Estimated by a model fitted to DFT

I4/mmm In(001) on Cmcm SrSn(111) by ML-predicted r²SCAN+rVV10 → work of separation W_sep 1.01 J m-2
Pm-3m UO3 (100) with a P-1 Nb2Se9 (001) overlayer by ML-predicted r²SCAN+rVV10 → work of separation W_sep 0.38 J m-2
Pm-3m VTc (111) with a P42/mnm CrO2 (100) overlayer by ML-predicted r²SCAN+rVV10 → work of separation W_sep 3.19 J m-2
P-6m2 ZrTe(10-11) on Pnma PdSi(101) by ML-predicted r²SCAN+rVV10 → work of separation W_sep 2.3 J m-2
P-62m CaAgAs (10-10) with a Fm-3m Ag (100) overlayer by ML-predicted r²SCAN+rVV10 (remark: this method failed a lab check: work of separation) → work of separation W_sep 1.72 J m-2
Fd-3m Mg2GeO4 (111) with an Immm Ti3B4 (001) overlayer by ML-predicted r²SCAN+rVV10 (remark: this method failed a lab check: work of separation) → work of separation W_sep 3.42 J m-2
C2/c SrGa4O7 (110) with a Fd-3m Ge (100) overlayer by ML-predicted r²SCAN+rVV10 → work of separation W_sep 1.63 J m-2
P41212 Ti5Si4 (001) with a C2/m TaAs2 (20-1) overlayer by ML-predicted r²SCAN+rVV10 → work of separation W_sep 2.66 J m-2